Surrogate-model predictions

Crystal & Method & Remark & W_sep [J m⁻²] \\
\hline
Fm-3m Yb(100) with an I41/amd Sn(100) overlayer & estimated r2SCAN+rVV10 & - & 1.91 \\
P4/mmm CoPt(100) on Pnma CaSnO3(010) & estimated r2SCAN+rVV10 & this method failed a lab check: work of separation & 2.06 \\
Im-3m V(100) with a Pm-3m LaZn(100) overlayer & estimated r2SCAN+rVV10 & - & 3.09 \\
P21 Te2O5(100) on I4/mmm Sr2TiO4(001) & estimated r2SCAN+rVV10 & - & 0.95 \\
interface between Ti(0001) and rutile-structured MgF2(100) & estimated r2SCAN+rVV10 & this method failed a lab check: a work of adhesion's change between two substrates & 0.98 \\
P63/mmc AlTi4N3(0001) with a P63/mmc CuS(0001) overlayer & estimated r2SCAN+rVV10 & - & 4.9 \\
P-1 HfZrO4(110) [baddeleyite (110)] on P21/c ZrO2(110) & estimated r2SCAN+rVV10 & - & 3.5 \\
interface between K(110) and Al2O3(0001) (corundum type) & estimated r2SCAN+rVV10 & this method failed a lab check: a work of adhesion's change between two substrates & 0.81 \\
P63/mmc Co(10-11) with a P213 CoSi(110) overlayer & estimated r2SCAN+rVV10 & - & 3.94 \\
Pm-3m ThTe(110) with a P63/mmc Hf(0001) overlayer & estimated r2SCAN+rVV10 & - & 2.47 \\
P4/mcc NbTe4(100) on I4/mcm Ta2B(101) & estimated r2SCAN+rVV10 & - & 2.33 \\
R-3 CrGeTe3(0001) with a Fm-3m CdF2(111) overlayer & estimated r2SCAN+rVV10 & - & 0.45 \\
Pm-3m LaMg(100) with a P42/mnm Ti2N(111) overlayer & estimated r2SCAN+rVV10 & - & 2.19 \\
Pm-3m LaPd3(110) on P63/mcm Zr5Si3(10-11) & estimated r2SCAN+rVV10 & - & 3.65 \\
P3121 BiPO4(10-10) with a P213 RuSi(100) overlayer & estimated r2SCAN+rVV10 & - & 1.2 \\
Pnnm FeP2(101) with a P4/nmm LaSF(001) overlayer & estimated r2SCAN+rVV10 & - & 1.15 \\
Fm-3m Pb(100) with a P42/mnm TaO2(110) overlayer & estimated r2SCAN+rVV10 & - & 0.75 \\
P4/mmm MnPd(110) on P42/mnm ZnF2(100) & estimated r2SCAN+rVV10 & this method failed a lab check: work of separation & 1.13 \\
Fm-3m NiO(100) with a Fm-3m SnF3(100) overlayer & estimated r2SCAN+rVV10 & - & 0.85 \\
Pm-3m SrHg(100) on Pm-3m TlCl(100) & estimated r2SCAN+rVV10 & this method failed a lab check: work of separation & 0.55 \\
Pnma SrHfO3(001) with an I41/a BaMoO4(001) overlayer & estimated r2SCAN+rVV10 & - & 1.11 \\
C2/m Al2O3(100) with an I4/mmm Pt2Si(100) overlayer & estimated r2SCAN+rVV10 & this method failed a lab check: work of separation & 0.47 \\
Pm-3m KHgF3(100) with an I41md TaP(103) overlayer & estimated r2SCAN+rVV10 & this method failed a lab check: work of separation & 2.01 \\
P-3m1 Sm2O2S(0001) on Pm-3m KZnF3(100) & estimated r2SCAN+rVV10 & - & 1.22 \\
P-3m1 SrZn2As2(10-11) with a Fm-3m NaBr(100) overlayer & estimated r2SCAN+rVV10 & - & 0.44 \\
Immm V3B4(001) with a Pnma Ru2Si(010) overlayer & estimated r2SCAN+rVV10 & - & 5.35 \\
Fm-3m ScN(100) with a Pna21 ZnSiN2(100) overlayer & estimated r2SCAN+rVV10 & - & 1.66 \\
P4/mmm TiAlN2(001) [rock salt (100)] with a P63/mmc Ru(10-10) overlayer & estimated r2SCAN+rVV10 & - & 3.86 \\
interface between Pb(111) and tugarinovite-structured WO2(111) & estimated r2SCAN+rVV10 & this method has passed no lab check, and failed one on pairs that react & 0.76 \\
Pm-3n Nb3Te(100) on C2/m Ni3Sn4(100) & estimated r2SCAN+rVV10 & - & 3.56 \\
Fd-3m YPt2(110) on Fm-3m ZrB12(100) & estimated r2SCAN+rVV10 & - & 3.17 \\
Fmmm Rb2P3(111) with a Pnma NiSi(001) overlayer & estimated r2SCAN+rVV10 & this method failed a lab check: work of separation & 1.07 \\